P63/mmc AgCoO2(0001) on I-42d CuGaSe2(101); ML-r2SCAN+rVV10 with HSE06 band edges; VBM of AgCoO2 relative to CuGaSe2 -0.46 eV
I-4 ZnAl2Se4(001) on Pm-3m KZnF3(100); ML-r2SCAN+rVV10 with HSE06 band edges; VBM of ZnAl2Se4 relative to KZnF3 2.79 eV
RbNdS2(0001) [R-3m] deposited on RbHoS2(0001) [R-3m]; ML-r2SCAN+rVV10 with HSE06 band edges (remark: 4f levels left out); VBM of RbNdS2 relative to RbHoS2 -0.06 eV
BPO4(100) [I-4] deposited on MgTa2O6(101) [P42/mnm]; ML-r2SCAN+rVV10 with HSE06 band edges; VBM of BPO4 relative to MgTa2O6 -2.15 eV
TeO2(100) [P41212] deposited on LiZnN(110) [F-43m]; ML-r2SCAN+rVV10 with HSE06 band edges; VBM of TeO2 relative to LiZnN -1.93 eV
Fm-3m RbF(100) on Fm-3m SrF2(110); ML-r2SCAN+rVV10 with HSE06 band edges; VBM of RbF relative to SrF2 0.64 eV
CaMg2As2(10-11) [P-3m1] deposited on La2GeI2(0001) [R-3m]; ML-r2SCAN+rVV10 with HSE06 band edges; VBM of CaMg2As2 relative to La2GeI2 0.65 eV
CuGaS2(110) [I-42d] deposited on GeF2(101) [P212121]; ML-r2SCAN+rVV10 with HSE06 band edges; VBM of CuGaS2 relative to GeF2 1.77 eV
NaCl(110) [Fm-3m] deposited on PtAs2(100) [Pa-3]; ML-r2SCAN+rVV10 with HSE06 band edges; VBM of NaCl relative to PtAs2 -2.97 eV
InP(110) [F-43m] deposited on Tl2PtCl6(100) [Fm-3m]; ML-r2SCAN+rVV10 with HSE06 band edges; VBM of InP relative to Tl2PtCl6 1.64 eV
AgGaS2(101) [I-42d] deposited on AgCl(110) [Fm-3m]; ML-r2SCAN+rVV10 with HSE06 band edges; VBM of AgGaS2 relative to AgCl 0.40 eV
R3c Ag3AsSe3(11-20) on F-43m SiC(110); ML-r2SCAN+rVV10 with HSE06 band edges; VBM of Ag3AsSe3 relative to SiC 1.32 eV
Pca21 PtGeSe(010) on I41/a ZrGeO4(001); ML-r2SCAN+rVV10 with HSE06 band edges; VBM of PtGeSe relative to ZrGeO4 2.96 eV
R-3 MgTiO3(0001) on F-43m InAs(110); ML-r2SCAN+rVV10 with HSE06 band edges; VBM of MgTiO3 relative to InAs -2.77 eV
GaP(110) [F-43m] deposited on Zr2N2S(0001) [P63/mmc]; ML-r2SCAN+rVV10 with HSE06 band edges; VBM of GaP relative to Zr2N2S 0.57 eV
ZrO2(001) [P42/nmc] deposited on ZnS(100) [F-43m], lattice match 2; ML-r2SCAN+rVV10 with HSE06 band edges; VBM of ZrO2 relative to ZnS -2.83 eV
SrNb2O6(011) [P21/c] deposited on BeSe(111)A [F-43m]; ML-r2SCAN+rVV10 with HSE06 band edges; VBM of SrNb2O6 relative to BeSe -2.75 eV
AlGaAs2(001) [P-4m2] [zincblende (100)] deposited on Mg2Si(111) [Fm-3m]; ML-r2SCAN+rVV10 with HSE06 band edges; VBM of AlGaAs2 relative to Mg2Si -0.36 eV
BaHfN2(001) [P4/nmm] deposited on CaTe(100) [Fm-3m]; ML-r2SCAN+rVV10 with HSE06 band edges; VBM of BaHfN2 relative to CaTe 0.09 eV
RbSmS2(0001) [R-3m] deposited on In4Sn3O12(001) [P-1]; ML-r2SCAN+rVV10 with HSE06 band edges (remark: 4f levels left out); VBM of RbSmS2 relative to In4Sn3O12 2.71 eV
BiGaO3(100) [Pcca] deposited on GeSb2Te4(0001) [R-3m]; ML-r2SCAN+rVV10 with HSE06 band edges; VBM of BiGaO3 relative to GeSb2Te4 -1.73 eV
BaPdS2(110) [Cmcm] deposited on Ba4Ta2O9(0001) [P63/m]; ML-r2SCAN+rVV10 with HSE06 band edges; VBM of BaPdS2 relative to Ba4Ta2O9 1.83 eV
P4/nmm SnO(001) on I-42d CdSiAs2(110); ML-r2SCAN+rVV10 with HSE06 band edges; VBM of SnO relative to CdSiAs2 0.30 eV
La4Ti3O12(10-14) [R-3] deposited on WSe2(0001) [P63/mmc], lattice match 2; ML-r2SCAN+rVV10 with HSE06 band edges; VBM of La4Ti3O12 relative to WSe2 -1.36 eV